Estimates for ideal, clean interfaces

## half-Heusler ZrCoBi(110) grown on cubic Mg3NF3(100)
ML-estimated r2SCAN+rVV10 results
work per unit area to separate the interface into two free surfaces: 0.9 J/m²

## hexagonal Ho(10-10) grown on cubic Nb3Sn(100)
ML-estimated r2SCAN+rVV10 results
work per unit area to separate the interface into two free surfaces: 3.2 J/m²

## tetragonal MnPd(110) grown on orthorhombic YGe3(021)
ML-estimated r2SCAN+rVV10 results
work per unit area to separate the interface into two free surfaces: 2.6 J/m²

## TiSi2-type RuAl2(111) grown on cubic Ag2O(100)
ML-estimated r2SCAN+rVV10 results
work per unit area to separate the interface into two free surfaces: 3.7 J/m²

## Fe(110) coating on β-silicon nitride-type Si3N4(10−10)
ML-estimated r2SCAN+rVV10 results
remark: this method failed its lab check
reversible work per unit area to separate the interface into two free surfaces: 3.1 J/m²

## Fm-3m MgSe(100) on Ibam SiS2(010)
ML-estimated r2SCAN+rVV10 results
work per unit area to separate the interface into two free surfaces: 0.3 J/m²

## ε-GaSe(0001) grown on rhombohedral NaLuS2(0001)
ML-estimated r2SCAN+rVV10 results
work per unit area to separate the interface into two free surfaces: 0.3 J/m²

## fcc Ag(111) grown on tetragonal Ni3P(101)
ML-estimated r2SCAN+rVV10 results
work per unit area to separate the interface into two free surfaces: 2.2 J/m²

## hexagonal AlB2(0001) grown on cubic PtSn2(111)
ML-estimated r2SCAN+rVV10 results
work per unit area to separate the interface into two free surfaces: 1.2 J/m²

## rhombohedral Ge4As2Te7(0001) grown on antifluorite Li2O(111)
ML-estimated r2SCAN+rVV10 results
work per unit area to separate the interface into two free surfaces: 0.3 J/m²

## orthorhombic Cr3C2(001) grown on ZrSi2-type HfGe2(010)
ML-estimated r2SCAN+rVV10 results
work per unit area to separate the interface into two free surfaces: 4 J/m²

## Pm-3n Nb3Te(100) on Fm-3m NdSb(100)
ML-estimated r2SCAN+rVV10 results
work per unit area to separate the interface into two free surfaces: 1.9 J/m²

## C15 ZrW2(111) grown on rhombohedral Th3N4(0001)
ML-estimated r2SCAN+rVV10 results
remark: this method failed a lab check: work of separation
work per unit area to separate the interface into two free surfaces: 2.9 J/m²

## trigonal MgCl2(0001) grown on rhombohedral RbNdSe2(0001)
ML-estimated r2SCAN+rVV10 results
work per unit area to separate the interface into two free surfaces: 0.2 J/m²

## fcc Al(110) grown on half-Heusler TaRuSb(110)
ML-estimated r2SCAN+rVV10 results
remark: this method failed a lab check: work of separation
work per unit area to separate the interface into two free surfaces: 2.5 J/m²

## P63/mmc Ho(10-11) on P63/mmc ScTe(10-10)
ML-estimated r2SCAN+rVV10 results
work per unit area to separate the interface into two free surfaces: 1.3 J/m²

## rhombohedral Fe2O3(01-12) grown on rhombohedral MgTiO3(01-12)
ML-estimated r2SCAN+rVV10 results
work per unit area to separate the interface into two free surfaces: 2.9 J/m²

## monoclinic TaSb2(001) grown on monoclinic ScTaO4(110)
ML-estimated r2SCAN+rVV10 results
remark: this method failed a lab check: work of separation
work per unit area to separate the interface into two free surfaces: 1.8 J/m²

## hexagonal ZnO(10-10) grown on cubic ScN(100)
ML-estimated r2SCAN+rVV10 results
work per unit area to separate the interface into two free surfaces: 1.4 J/m²

## C40 TaGe2(0001) grown on tetragonal Mo5Si3(110)
ML-estimated r2SCAN+rVV10 results
work per unit area to separate the interface into two free surfaces: 3.9 J/m²

## Be(0001) coating on Mo-terminated Mo2B(001)
ML-estimated r2SCAN+rVV10 results
remark: this method has passed no lab check, and failed one on pairs that react
reversible work per unit area to separate the interface into two free surfaces: 4.6 J/m²

## hexagonal SrAg5(0001) grown on rhombohedral CdCl2(0001)
ML-estimated r2SCAN+rVV10 results
remark: this method failed a lab check: work of separation
work per unit area to separate the interface into two free surfaces: 0.4 J/m²

## In(101) coating on Li2CO3(001)
ML-estimated r2SCAN+rVV10 results
remark: this method failed a lab check: a work of adhesion's change between two substrates
reversible work per unit area to separate the interface into two free surfaces: 0.4 J/m²

## cubic Cs2GeF6(111) grown on cubic C(110)
ML-estimated r2SCAN+rVV10 results
work per unit area to separate the interface into two free surfaces: 0.3 J/m²